Q: What does ML-r2SCAN+U give for K2BaUF8 [P-3] (at 300 K)?
A: The lattice thermal conductivity κ_l in the absence of isotopic disorder is 1.20 W/(m K).

Task: estimate the ML-r2SCAN+U result for SrMgRuO6 [No. 149] (at 300 K).
Answer: lattice thermal conductivity κ_l in the absence of isotopic disorder 3.5 W/(m K)

Task: estimate the ML-r2SCAN+rVV10 result for a Ge2SiS6(113) slab [No. 43].
Answer: surface energy 0.52 J m-2

Q: What does ML-r2SCAN give for Ta5Si3 [No. 193]?
A: The ρ(300 K) is 72 μΩ cm.

Task: estimate the ML-r2SCAN result for Cu3BiY2S6 [No. 164] (temperature: 300).
Answer: lattice contribution to the thermal conductivity at room temperature (directional average, single isotope per element, r2SCAN + BTE) 2.00 W/(m K)

Task: estimate the ML-r2SCAN result for LiBiO2 [No. 62].
Answer: electronic part of the relative permittivity at the r²SCAN level 4.85

Task: estimate the ML-HSE06 on a learned potential's paths result for vacancy-mediated indium self-diffusion in ScInW2O8 [No. 164] (ion charge: 3, path: the easiest).
Answer: E_m 0.87 eV

Q: What does ML-r2SCAN give for NiRu2Ga3 [No. 123]?
A: The plasma frequency is 5.24 eV.

Task: estimate the ML model of a learned potential result for Ge0.85Ti0.08Ga0.07O1.174N0.527 glass.
Answer: mass density 3.85 g/cm³

Q: What does ML-r2SCAN+rVV10 give for K3ZnBr5 [No. 140]?
A: The hole effective mass is 2.61 m_0.

Q: What does ML-r2SCAN+rVV10 give for Ag2PdBr2Cl2 [No. 65]?
A: The hole effective mass is 0.97 m_0.

Q: What does an ML model of a dielectric-dependent hybrid with spin–orbit coupling give for the Sr0.5Pb0.5Ti0.75Ge0.25O3/K0.5Ag0.5TaO3 heterojunction, pseudomorphic on GdScO3(001) (remark: this method failed a lab check)?
A: The conduction-band offset (K0.5Ag0.5TaO3 minus Sr0.5Pb0.5Ti0.75Ge0.25O3) is 0.06 eV.